Estimates, from a fitted model

# ML-estimated band-gap energy [eV]; ML-estimated thermal conductivity [W/(m K)]; ML-estimated average volume per atom [Å³]; ML-estimated incompressibility [GPa]
CdCaGeS4 = 3.0 1.26 23 44
P212121 Cs2HgGe3Se8 = 2.1 0.452 31 17
LiMgP0.41V0.59O4 = 3.6 2.83 10.5 90
LiSr2AlSe4 = 3.2 1.26 25 42
Cs4HgSe3.6Te0.4HO0.5 = 1.7 0.321 35 15
In4SiAg2Se5S4 = 1.9 0.68 25 39
Rb2SeBr6 = 2.1 0.56 32 16
Li0.92Cs0.08AlO2 = 7.5 6.8 10.8 100
Cs3AsMo3O13 = 3.3 1.13 18.3 31
K2TeCl1.2I4.8 = 1.5 0.462 39 15
In0.6Sb1.4Te0.15 = 0.47 2.48 30 38
Ibam Pr2P0.7N0.3Cl3 = 2.3 1.04 26 47
Li2BeC4O8 = 4.5 3.05 10.6 39
Ca4ScB3O10 = 6.1 2.62 11.9 100
K2Ga3RbSe6 = 2.6 1.14 29 23
I-42m Li2SrSnO4 = 4.4 3.79 12.3 90
Ba2CrGaTe5 = 0.55 0.65 33 33
Si0.92Sn0.08 = 0.9 24.9 21 90
Ge3N3.9Al0.1 = 3.3 29.1 12.3 190
P4/mmm Sr2CaCu2HgO6 = 1.3 2.37 14.3 90
P-1 K2LiNbS4 = 3.0 1.20 26 19
Sn0.96Sr0.04B2O3F2 = 5.2 6.8 10.5 63
Cs1.2Rb0.8AgBiBr6 = 2.2 0.290 36 22
K2Ti2Ge2O9 = 3.5 2.49 13.7 90